| Compound | Space group | Case | Theory | Remark | Result |
|---|---|---|---|---|---|
| BS | R-3m, No. 166 | substitutional Se impurity at the S site | ML-HSE06 | further charges may be stable | (−/0) thermodynamic transition level above the valence band edge 2.84 eV |
| niobium monoboride–zinc sulfide (001) interface | - | - | ML-r2SCAN | - | γ_int 1.29 J m-2 |